Rough figures, taken from calculations and perturbed at random

At the approximate r2SCAN level, diffusing K interstitials in charge state +1 in silicon shows a diffusion barrier (in all three dimensions) of 1.32 eV.
At the approximate HSE06 level, a Si atom occupying a Zr site next to interstitial F in monoclinic ZrO2 (remark: the host may rearrange around Si_Zr–F_i(0); Si_Zr–F_i can rearrange into a lower defect) shows a transition level below conduction band (0/-1) of 4.2 eV.
At the approximate r2SCAN level, Si in interstitial configuration [+2] in InP (zinc-blende) shows a migration barrier (in all three dimensions) of 1.51 eV.
At the approximate r2SCAN level, interstitial N with charge -1 in ZnS (F-43m) (zinc-blende) shows a migration energy (in all three dimensions) of 1.63 eV.
At the approximate HSE06 level, F in place of one O atom next to S substituting for O in monoclinic HfO2 (remark: F_O–S_O(+7) is lower with its parts further apart; F_O–S_O(+7) may not be converged; F_O–S_O(+5) may not be converged; a level of F_O–S_O may be missing) shows a +7/+5 charge-state transition energy above the VBM of 0.98 eV.
At the approximate r2SCAN level, interstitial Hf in charge state 0 in GaP (F-43m) (zinc-blende, unpaired electrons: 2) shows a migration barrier (in all three dimensions) of 0.84 eV.
According to approximate HSE06, C on N's site next to Li on Ga's site in wurtzite GaN (remark: C_N–Li_Ga(+5) can rearrange into a lower defect; C_N–Li_Ga(+5) may not be converged; C_N–Li_Ga(+3) can rearrange into a lower defect; C_N–Li_Ga can rearrange into a lower defect) has a thermodynamic charge transition level (+5/+3) from the valence band of 0.69 eV.
According to approximate r2SCAN, interstitial As atoms carrying total charge +1 in bulk 2H-MoS2 (unpaired electrons: 2) (remark: r2SCAN's barrier changed by -0.21 eV from the smaller supercell to the larger, so it may not be converged in the cell's size; If the spin changes on the way, to 0 unpaired electrons, the barrier in r2SCAN could be as low as 0.26 eV; If the spin changes on the way, to 0 unpaired electrons, the barrier in HSE06 could be as low as 0.18 eV) has an activation energy for migration (within the (0 0 1) plane) of 0.56 eV.
At the approximate HSE06 level, C on Si's site next to Hf on Si's site in α-quartz SiO2 (remark: C_Si–Hf_Si can rearrange into a lower defect) shows a reaction energy gain for C_Si(+1) + Hf_Si(0) → C_Si–Hf_Si(+1) of 1.03 eV.
At the approximate HSE06 level, B on N's site next to Si on B's site in bulk hexagonal BN shows a binding energy (positive if they attract) (between neutral defects) of 1.97 eV.
According to approximate HSE06, a N atom occupying an O site next to Sc replacing a Mg atom in rock-salt MgO has a stabilization energy of the pair in N_O(0) + Sc_Mg(+1) → N_O–Sc_Mg(+1) of 0.29 eV.
According to approximate HSE06, Y on the Hf sublattice and C substituting for O on neighbouring sites in HfZrO4 (Pc) (an ordered alloy) (remark: the host may rearrange around C_O–Y_Hf(+3)) has a thermodynamic charge transition level (+3/+1) from the valence band of 3.41 eV.
According to approximate HSE06, the B_Al-Ca_Al complex in wurtzite AlN has a complex binding energy, B_Al(+1) + Ca_Al(0) → B_Al–Ca_Al(+1) of 0.82 eV.
At the approximate HSE06 level, the nearest-neighbour pair of a single C atom replacing As and Ga at a site normally held by As in zinc-blende GaAs shows a binding energy (attraction positive) for C_As(-1) + Ga_As(-1) → C_As–Ga_As(-2) of 0.05 eV.
At the approximate r2SCAN level, K interstitial in the +1 charge state in fluorite CaF2 shows a migration barrier (in all three dimensions) of 2.08 eV.
According to approximate HSE06, the Li_Ga-Li_Ga complex in beta-Ga2O3 (C2/m) has a transition level above valence band (0/-1) of 1.94 eV.
According to approximate HSE06, the Si-on-C substitution directly beside an interstitial C atom in 4H-SiC (remark: Si_C–C_i(+4) has rearranged away from the named sites; Si_C–C_i(+4) may not be converged; Si_C–C_i(+2) has rearranged away from the named sites) has a location of ε(+4/+2) above the valence band edge of 0.79 eV.
According to approximate HSE06, the Al_Si-H_i complex in beta-Si3N4 has a neutral-state association energy of 4.28 eV.
According to approximate HSE06, the C_O-Cl_O pair in alpha-Al2O3 (R-3c) (remark: C_O–Cl_O(+7) has rearranged away from the named sites; C_O–Cl_O(+7) may not be converged; the host may rearrange around C_O–Cl_O(+7); C_O(+6) may not be converged) has a complex binding energy with E_F at the valence band's top of -2.05 eV.
At the approximate HSE06 level, vanadium interstitial migration in bixbyite yttria (+2 charge state, unpaired electrons: 3) shows a 3D migration barrier of 2.26 eV.
According to approximate r2SCAN, Si_Sn + V_Sn complex with charge -4 in rutile SnO2 has a migration barrier (along [0 0 1]) of 2.12 eV.
According to approximate HSE06, Al occupying one Ti site and Ga occupying one Ti site side by side in rutile TiO2 (remark: sensitive to the host's soft mode) has a ε(0/-2) above the valence band maximum of 0.43 eV.
According to approximate HSE06, a Cu atom occupying a Zn site beside Al on the Zn site in wurtzite ZnO has a (+1/0) level measured from the valence band maximum of 2.36 eV.